Estimates for ideal, clean interfaces

Compound, Method, Remark, Work of separation [J m⁻²]
Ag(110) (Fm-3m)/HfH2(101) (I4/mmm) interface, ML-predicted r²SCAN+rVV10, -, 1.93
Pm(0001) (P6_3/mmc)/K2Se3(110) (Cmc2_1) interface, ML-predicted r²SCAN+rVV10, this method failed a lab check: work of separation, 2.11
P-3m1 Nd2O3(0001) on Pnma YCuS2(001), ML-predicted r²SCAN+rVV10, -, 0.67
R-3m RbSmO2(0001) on Fd-3m Ge(111), ML-predicted r²SCAN+rVV10, -, 0.5
CoPt(101) (P4/mmm)/V3Si(100) (Pm-3n) interface, ML-predicted r²SCAN+rVV10, -, 4.67
CuAu(101)/scheelite-type CaMoO4(001), ML-predicted r²SCAN+rVV10, this method failed a lab check: a work of adhesion's change between two substrates, 0.52
P-3m1 SiTe2(01-11) on Fm-3m HfB12(100), ML-predicted r²SCAN+rVV10, -, 1.49
YPd3(111) (Pm-3m)/SrMg(110) (Pm-3m) interface, ML-predicted r²SCAN+rVV10, -, 2.15